Machine-learning estimates, not calculations

Q: What does surrogate r2SCAN give for the interstitial Zn atom in charge state 0 in C [Fd-3m] (diamond-cubic)?
A: The activation energy for migration is 1.24 eV.

Q: What does surrogate r2SCAN give for vacancy-assisted Y on Zn sites (with V_Zn) in the -1 charge state in ZnS [F-43m] (zinc-blende)?
A: The migration barrier is 1.67 eV.

Task: estimate the ML-r2SCAN result for interstitially diffusing Pd in charge state 0 in Ga2O3 [C2/m] (β-phase).
Answer: activation energy for migration 0.41 eV

Q: What does surrogate r2SCAN give for the +3 state of Cl(N) diffusing via V(N) in BN [P63/mmc] (hexagonal)?
A: The kinetic barrier to long-range diffusion is 5.22 eV.

Q: What does ML-predicted HSE06 give for As on O moving with a neighbouring V_O in the -1 charge state in Al2O3 (corundum)?
A: The migration barrier is 4.88 eV.

Task: estimate the ML-estimated HSE06 result for vacancy-mediated Zr diffusion in Si [Fd-3m] (diamond-cubic, on Si's site, paired with a vacancy of Si, charge -2).
Answer: migration barrier 2.22 eV

Task: estimate the estimated HSE06 result for Mn on Hf moving with a neighbouring V_Hf in the -4 charge state in HfO2 (polar orthorhombic).
Answer: hopping barrier for long-range diffusion 2.68 eV

Task: estimate the ML-estimated r2SCAN result for the interstitial W atom in the +3 charge state in bixbyite In2O3.
Answer: rate-limiting migration barrier 1.75 eV